At the ML-DFT-r2SCAN level, CdTi on amorphous HfSiO4 with 7 O/nm² between them (remark: a learned potential made the glass; this method failed a lab check) shows a Φm,eff of 4.2 eV.

At the ML-DFT-r2SCAN level, a ScZn/a-ZrO2 stack (remark: a learned potential made the glass; this method failed a lab check) shows a Φm,eff of 3.6 eV.

According to ML-DFT-r2SCAN, a Ca3Ru/a-ZrO2 stack (remark: a learned potential made the glass; this method failed a lab check) has a Φm,eff of 3.6 eV.

According to ML-DFT-r2SCAN, a Hf3Zr/a-HfSiO4 stack (remark: a learned potential made the glass; this method failed a lab check) has a Φm,eff of 3.9 eV.